Machine-learning estimates, not calculations

{"compound": "Pm-3m TmIn3(100) on P42/m PdS(001)", "method": "estimated r2SCAN+rVV10", "remark": "this method failed a lab check: work of separation", "work per unit area to separate the interface into two free surfaces [J/m2]": 2.63}
{"compound": "MoS2(0001) [R3m] on top of RuGa2(001) [Fddd]", "method": "estimated r2SCAN+rVV10", "work per unit area to separate the interface into two free surfaces [J/m2]": 0.73}
{"compound": "Nb3Te(111) [Pm-3n] on top of Sr(10-10) [P63/mmc]", "method": "estimated r2SCAN+rVV10", "work per unit area to separate the interface into two free surfaces [J/m2]": 1.73}
{"compound": "BaCu2O2(112) [I41/amd] on top of NaBr(100) [Fm-3m]", "method": "estimated r2SCAN+rVV10", "work per unit area to separate the interface into two free surfaces [J/m2]": 0.47}
{"compound": "P63/mmc V2GaC(10-10) on P63/mmc Ru2B3(10-10)", "method": "estimated r2SCAN+rVV10", "work per unit area to separate the interface into two free surfaces [J/m2]": 3.41}
{"compound": "Yb(100) [Fm-3m] on top of Sc2Si2O7(110) [C2/m]", "method": "estimated r2SCAN+rVV10", "remark": "this method failed a lab check: work of separation", "work per unit area to separate the interface into two free surfaces [J/m2]": 0.98}
{"compound": "ZrW2(111) [Fd-3m] on top of Si(100) [Fd-3m]", "method": "estimated r2SCAN+rVV10", "remark": "this method failed a lab check: work of separation", "work per unit area to separate the interface into two free surfaces [J/m2]": 4.02}
{"compound": "HfGeTe4(010) [Cmc21] on top of RbSmO2(10-14) [R-3m]", "method": "estimated r2SCAN+rVV10", "work per unit area to separate the interface into two free surfaces [J/m2]": 0.46}